Estimated by a model fitted to DFT

- Ag3Sn(100) deposited on Nb2AlC(0001): ML-r²SCAN+rVV10 interfacial work of separation 3.66 J/m^2
- LuPd(100) deposited on LaRu2(100): ML-r²SCAN+rVV10 interfacial work of separation 3.32 J/m^2
- LaH2(110) deposited on Sb2S3(100): ML-r²SCAN+rVV10 (remark: this method failed a lab check: work of separation) interfacial work of separation 2.05 J/m^2
- Ni3Sn4(001) deposited on NaYS2(10-14): ML-r²SCAN+rVV10 (remark: this method failed a lab check: work of separation) interfacial work of separation 0.73 J/m^2
- Pm-3m NdCd(100) on Fd-3m LiGa(100): ML-r²SCAN+rVV10 interfacial work of separation 1.81 J/m^2
- ScPt3(100) deposited on AgCu2PS4(010): ML-r²SCAN+rVV10 (remark: this method failed a lab check: work of separation) interfacial work of separation 1.82 J/m^2
- NbGa3(001) deposited on MoO3(100): ML-r²SCAN+rVV10 (remark: this method failed a lab check: work of separation) interfacial work of separation 1.95 J/m^2
- P6/mmm ZrB2(10-11) on Fm-3m Ca(110): ML-r²SCAN+rVV10 interfacial work of separation 1.95 J/m^2
- NaScO2(10-14) deposited on hexagonal MoTe2(0001): ML-r²SCAN+rVV10 interfacial work of separation 0.38 J/m^2
- Nb5Se4(110) deposited on HfC(100): ML-r²SCAN+rVV10 interfacial work of separation 1.52 J/m^2
- Cu2SnTe3(010) deposited on Mg2PN3(100): ML-r²SCAN+rVV10 (remark: this method failed a lab check: work of separation) interfacial work of separation 0.51 J/m^2
- C2/m Ni3Sn4(100) on P-3m1 AgScSe2(10-14): ML-r²SCAN+rVV10 (remark: this method failed a lab check: work of separation) interfacial work of separation 1.7 J/m^2
- Cu(110) deposited on ThOSe(001): ML-r²SCAN+rVV10 (remark: this method failed a lab check: work of separation) interfacial work of separation 1.08 J/m^2
- NaBr(110) deposited on BaBiO3(111): ML-r²SCAN+rVV10 interfacial work of separation 0.59 J/m^2
- I4/mmm TiAl3(001) on Pm-3n Nb3Au(110): ML-r²SCAN+rVV10 interfacial work of separation 3.89 J/m^2
- ScAl3(111) deposited on PtSe2(0001): ML-r²SCAN+rVV10 interfacial work of separation 0.96 J/m^2
- tetragonal GeO2(100) deposited on CaHCl(001): ML-r²SCAN+rVV10 interfacial work of separation 0.28 J/m^2
- Ti9Se2(100) deposited on Mo3Si(110): ML-r²SCAN+rVV10 interfacial work of separation 4.8 J/m^2
- Fm-3m VN(100) on P6/mmm LaGa2(10-12): ML-r²SCAN+rVV10 interfacial work of separation 1.47 J/m^2
- Pm-3m MgAu(110) on Fm-3m ZrC(100): ML-r²SCAN+rVV10 interfacial work of separation 1.62 J/m^2
- HoHg(111) deposited on ErMg(111): ML-r²SCAN+rVV10 interfacial work of separation 2.83 J/m^2
- Pt(100) deposited on Mo3Te4(10-11): ML-r²SCAN+rVV10 interfacial work of separation 2.06 J/m^2
- P63/mmc Ru(0001) on Pm-3m FeRh(111): ML-r²SCAN+rVV10 interfacial work of separation 4.33 J/m^2
- V2B3(010) deposited on Ni3Si(110): ML-r²SCAN+rVV10 interfacial work of separation 5.16 J/m^2